Within ML-r2SCAN, Sr3H19C13N3 (space group P2) is found to have an electronic polarisability of 36.7 Å³ per formula unit. Within ML-HSE06, Ga4C3 (space group R-3m) is found to have an electronic polarisability of 13.6 Å³ per formula unit. Within ML-r2SCAN and r2SCAN+rVV10, Ba5Ca2Ge4P14 (space group P-6m2) is found to have an electronic polarisability of 85 Å³ per formula unit. AgPO3 (space group R3c) was studied in ML-r2SCAN, where its electronic polarisability equals 6.51 Å³ per formula unit. Within ML-PBEsol+U, VMo3Se8 (space group P-6m2) is found to have an electronic polarisability of 51.1 Å³ per formula unit. Ba23CoAs9P7 (space group P-1) was studied in ML-r2SCAN and r2SCAN+rVV10, where its electronic polarisability equals 85 Å³ per formula unit. Within ML-r2SCAN and r2SCAN+rVV10, Li3TaPd3S4 (space group Cmcm) is found to have an electronic polarisability of 31.5 Å³ per formula unit. Within ML-HSE06, K2Zn4Co2Si4O15 (space group Imm2) is found to have an electronic polarisability of 31.2 Å³ per formula unit. Na2MgF4 (space group Pbam) was studied in ML-r2SCAN, where its electronic polarisability equals 4.70 Å³ per formula unit. Within ML-r2SCAN and r2SCAN+rVV10, BiP3Se6 (space group P2_1/m) is found to have an electronic polarisability of 50.1 Å³ per formula unit. Within ML-r2SCAN+U and HSE06, Ca4VCO9 (space group Pmm2) is found to have an electronic polarisability of 19.3 Å³ per formula unit. Within ML-r2SCAN, SiTeO5 (space group C2/m) is found to have an electronic polarisability of 8.9 Å³ per formula unit.